Calculated results with some random noise added

wurtzite GaN, complex of an As atom occupying a N site and a Ca atom occupying a Ga site
functional: approximate HSE06
remark: As_N–Ca_Ga(+4) can rearrange into a lower defect; As_N–Ca_Ga(+4) may not be converged; As_N–Ca_Ga can rearrange into a lower defect; the host may rearrange around As_N–Ca_Ga(+4)
+4/+3 level, VBM-referenced: 0.54 eV